Within ML-r²SCAN, against HSE06's band edges, an arsenic dopant on a sulfur site (As$_{\mathrm{S}}$) in Be$_{2}$SeS [I$\bar{4}$2d, no. 122] is found to have an energy separation between the deepest defect level and the nearest band edge of 1.51 eV.
Within ML-r²SCAN, against HSE06's band edges, Ni on Al's site in AlN [F-43m] is found to have an energy separation between the deepest defect level and the nearest band edge of 1.86 eV.
Iodine at an interstitial site (I$_{\mathrm{i}}$) in ZrNb$_{2}$Cl$_{6}$ [P$\bar{1}$, no. 2] was studied in ML-r²SCAN+rVV10, against HSE06's band edges, where its energy separation between the deepest defect level and the nearest band edge equals 0.59 eV.
A tin dopant on a tellurium site (Sn$_{\mathrm{Te}}$) in ScSb$_{3}$Te$_{6}$ [R$\bar{3}$m, no. 166] was studied in ML-r²SCAN+rVV10, against HSE06's band edges, where its energy separation between the deepest defect level and the nearest band edge equals 0.336 eV.
Pb on V's site in Ba2V2O7 [P-1] was studied in ML-r²SCAN, against HSE06's band edges, where its energy separation between the deepest defect level and the nearest band edge equals 2.16 eV.
A gallium dopant on a tellurium site (Ga$_{\mathrm{Te}}$) in Li$_{3}$Bi$_{3}$Te$_{2}$O$_{12}$ [Ia$\bar{3}$d, no. 230] was studied in ML-r²SCAN, against HSE06's band edges, where its energy separation between the deepest defect level and the nearest band edge equals 1.06 eV.
Within ML-r²SCAN+rVV10, against HSE06's band edges, palladium at an interstitial site (Pd$_{\mathrm{i}}$) in CdZn$_{2}$BeTe$_{4}$ [I$\bar{4}$2m, no. 121] is found to have an energy separation between the deepest defect level and the nearest band edge of 0.80 eV.
A magnesium dopant on a silver site (Mg$_{\mathrm{Ag}}$) in Ag$_{3}$Cu$_{3}$P$_{2}$S$_{8}$ [P1, no. 1] was studied in ML-r²SCAN, against HSE06's band edges, where its energy separation between the deepest defect level and the nearest band edge equals 0.53 eV.